## rhombohedral RuMg4O6 [R-3c, No. 167], temp. 300 K
ML-r²SCAN results
phonon thermal conductivity parallel to c: 8 W/m-K

## Li4Fe2Si3O10 [C2/c], at 300 K
ML-r²SCAN+U results
phonon thermal conductivity parallel to c: 5 W/m-K